Values estimated by a neural network for known or invented materials.

formula & space group & case & method & remark & result \\
\hline
Se₇₆Ge₁₅Sb₅In₄ glass & - & - & ML-r2SCAN & a learned potential made the glass & static dielectric constant 10.6 \\
Ti₁₅MnB₁₅H & R3̄m & - & ML-r2SCAN & - & estimated band gap 0.00 eV \\
Sc3FeC4 on H-terminated diamond(110) & - & - & ML-r2SCAN with HSE06 band edges & this method failed a lab check & electron barrier 4.78 eV \\
In0.25Ga0.75As0.75Sb0.25/InAs0.125P0.875 on InP(001) & - & - & ML-HSE06+SOC & this method failed a lab check & hole barrier from the first layer into the second 0.61 eV \\
SiO₂-CaO-HfO₂-Na₂O glass (14.7 mol% CaO, 12.6 mol% HfO₂ and 4.7 mol% Na₂O, balance SiO₂) & - & - & ML-r2SCAN with HSE06's shift & a learned potential made the glass; this method failed a lab check & estimated Tauc gap 6.43 eV \\
amorphous Si94Sr6 oxynitride with 27% N & - & - & ML-HSE06 & a learned potential made the glass & estimated gap with tail states 4.54 eV \\
tetragonal ZnF₂(100) grown on α-Mg₃Sb₂(0001) & - & - & ML-r2SCAN+rVV10 with HSE06 band edges & - & valence offset (film less substrate) -5.34 eV \\
SiO₂-GeO₂-WO₃ glass (25 mol% GeO₂ and 19 mol% WO₃, balance SiO₂) & - & - & ML-r2SCAN & a learned potential made the glass & static dielectric constant 5.07 \\
P63/mmc Co(0001) on I41/a BaWO4(101) & - & - & ML-r2SCAN+rVV10 & this method failed a lab check & work of separation 0.53 J/m² \\
Sr₈PdN₄ & R3̄m & (0001) surface & ML-RPBE & - & adsorption energy of OH by RPBE -2.01 eV \\
SiO₂-WO₃ glass (32 mol% WO₃, balance SiO₂) & - & - & ML-r2SCAN & a learned potential made the glass & static dielectric constant 5.43 \\
Ru₃Pd in contact with a-ZrO₂ & - & - & ML-r2SCAN & a learned potential made the glass; this method failed a lab check & effective work function 4.53 eV \\